* Ga4Ni3La (space group P4/mmm, no. 123): ML-DFT-r2SCAN reflectance R(λ_dip) 47.1 %
* Ga6Sr2Sc (space group P6/mmm, no. 191): ML-DFT-r2SCAN ε″ (interband, 1 eV) 17.3
* Mo4FeInCs2O16 (space group P2_1/c, no. 14): ML-r2SCAN shifted to the HSE06 gap with spin–orbit coupling energy at which direct absorption first reaches 10 per micrometre 4.55 eV
* Mo2ScN3 (space group Immm, no. 71): ML-DFT-r2SCAN maximum local magnetic moment 0.60 μ_B
* Cu2ZrTe3 (space group C2/m), Ge on Te's site, in the growth that favours it most: ML-r2SCAN+rVV10 with HSE06 band edges (remark: further charges may be stable) formation energy at the VBM for charge state 0 1.48 eV
* TiMn5Co6 (space group Immm): ML-DFT-r2SCAN root mean square (RMS) electron velocity on the Fermi surface 2.72 ×10⁵ m/s
* Ti10Hf3Ge5N18 (space group C2/m, no. 12): ML-DFT-r2SCAN spectral reflectance R(λ) at 450 nm 31.5 %
* PtRu3Ga8 (space group P2/m): ML-DFT-r2SCAN solar absorptance α_s (opaque) 52.0 %